ML-HSE06 hybrid DFT gives a (001)-oriented ZnSiO$_{2}$(OH)$_{2}$ surface (#4) (from the bulk band edges) an ionization potential of 8.80 eV.

ML-HSE06 hybrid DFT gives a (110) slab of Sb$_{2}$O$_{5}$ (antimonic oxide) (#15) (from the bulk band edges) an ionization potential of 8.28 eV.

ML-HSE06 hybrid DFT gives a (111)-oriented Y$_{4}$Tl$_{2}$O$_{9}$ surface (#206) (from the bulk band edges) an ionization potential of 6.77 eV.

ML-HSE06 hybrid DFT gives a (001) slab of SnBr$_{2}$ (tin dibromide) (#62) (from the bulk band edges) an ionization potential of 6.46 eV.

ML-r2SCAN meta-GGA predicts that a (101)-oriented GeCO$_{4}$ surface (#14) (from the bulk band edges) has an ionization potential of 8.85 eV.

ML-HSE06 hybrid DFT gives the (110) surface of Cs3ScGe2O7 (C2/c) (from the bulk band edges) an ionization potential of 4.88 eV.

ML-r²SCAN+rVV10 gives a (110)-oriented Te$_{2}$CrO$_{7}$ surface (#31) (from the bulk band edges) an ionization potential of 7.80 eV.

ML-HSE06 hybrid DFT gives a (100)-oriented K$_{2}$MnBr$_{6}$ surface (#14) (from the bulk band edges) an ionization potential of 6.97 eV.

ML-r2SCAN meta-GGA gives a (010)-oriented Sr$_{3}$Y$_{2}$InN$_{5}$ surface (#22) (from the bulk band edges) an ionization potential of 2.93 eV.

ML-HSE06 hybrid DFT gives a (101)-oriented InAsSe$_{3}$ surface (#62) (from the bulk band edges) an ionization potential of 5.56 eV.

ML-HSE06 hybrid DFT gives a (0001) slab of LaOI (lanthanum oxide iodide) (#166) (from the bulk band edges) an ionization potential of 6.80 eV.

ML-HSE06 hybrid DFT predicts that a (101)-oriented Ag$_{16}$In$_{8}$Al$_{8}$OSe$_{31}$ surface (#1) (from the bulk band edges) has an ionization potential of 6.06 eV.

ML-r2SCAN meta-GGA predicts that a (11$\bar{2}$1)-oriented LuGaAs$_{2}$ surface (#156) (from the bulk band edges) has an ionization potential of 4.45 eV.

ML-r²SCAN+rVV10 predicts that a (0001)-oriented NaLaSe$_{2}$ surface (#166) (from the bulk band edges) has an ionization potential of 4.07 eV.

ML-r2SCAN meta-GGA predicts that a (001) slab of Ca$_{2}$SiO$_{4}$ (calcium orthosilicate) (#61) (from the bulk band edges) has an ionization potential of 4.91 eV.

ML-HSE06 hybrid DFT gives a (401)-oriented Y$_{3}$Ti$_{4}$BiP$_{8}$O$_{32}$ surface (#5) (from the bulk band edges) an ionization potential of 5.85 eV.

ML-HSE06 hybrid DFT predicts that a (101) slab of BaZnF$_{4}$ (barium zinc fluoride) (#88) (from the bulk band edges) has an ionization potential of 8.79 eV.

ML-r2SCAN meta-GGA predicts that a (110) slab of CsCl (caesium chloride) (#225) (from the bulk band edges) has an ionization potential of 6.13 eV.

ML-HSE06 hybrid DFT predicts that the (311) surface of Mn3B7O13I (F-43c) (from the bulk band edges) has an ionization potential of 7.10 eV.

ML-HSE06 hybrid DFT gives a (101)-oriented La$_{4}$N$_{2}$Te$_{3}$ surface (#62) (from the bulk band edges) an ionization potential of 4.72 eV.

ML-r²SCAN+rVV10 gives a (001)-oriented As$_{2}$SO$_{6}$ surface (#18) (from the bulk band edges) an ionization potential of 7.33 eV.

ML-HSE06 hybrid DFT predicts that a (001) slab of SeI$_{2}$ (selenium(II) iodide) (#19) (from the bulk band edges) has an ionization potential of 6.17 eV.

ML-HSE06 hybrid DFT gives a (010)-oriented Ca$_{2}$PuO$_{4}$ surface (#61) (from the bulk band edges) an ionization potential of 5.40 eV.

ML-r2SCAN meta-GGA gives the (10-11) surface of Ba2SrSm6O12 (R-3) (from the bulk band edges) (remark: 4f levels left out) an ionization potential of 4.74 eV.

ML-HSE06 hybrid DFT predicts that a (22$\bar{1}$)-oriented IrP$_{4}$ surface (#9) (from the bulk band edges) has an ionization potential of 5.56 eV.

ML-HSE06 hybrid DFT gives a (100) slab of Na$_{3}$PS$_{4}$ (sodium tetrathiophosphate) (#114) (from the bulk band edges) an ionization potential of 6.45 eV.

ML-HSE06 hybrid DFT gives a (10$\bar{1}$7) slab of MnSnO$_{3}$ (manganese metastannate) (#148) (from the bulk band edges) an ionization potential of 6.67 eV.

ML-r2SCAN meta-GGA gives the (20-1) surface of ZnV2O6 (C2/m) (from the bulk band edges) an ionization potential of 9.01 eV.

ML-r²SCAN+U predicts that a (111) slab of AlF$_{3}$ (aluminium trifluoride) (#15) (from the bulk band edges) has an ionization potential of 11.49 eV.

ML-r²SCAN+U gives a (10$\bar{1}$2)-oriented Ba$_{3}$MnSn$_{2}$O$_{9}$ surface (#164) (from the bulk band edges) an ionization potential of 6.22 eV.

ML-r2SCAN meta-GGA predicts that a (010)-oriented In$_{2}$IrO$_{6}$ surface (#14) (from the bulk band edges) has an ionization potential of 6.69 eV.

ML-r²SCAN+U gives a (0001)-oriented MnNi(CO$_{3}$)$_{2}$ surface (#148) (from the bulk band edges) an ionization potential of 5.44 eV.